These calculated values have been blurred a little, so none is exact

Crystal	Case	Functional	Migration barrier along [1 0 0] [eV]
polar orthorhombic hafnium oxide	interstitial As (As_{i}) diffusion, charge state -1	approximate HSE06	0.53